Within ML-r²SCAN, Au2Zn2Al3 (space group No. 12) is found to have an interband ε2 (0.5 eV) of 54.

Within ML-r2SCAN+rVV10, SrCu3Te4AsSe (space group No. 47) is found to have an interband ε2 (0.5 eV) of 22.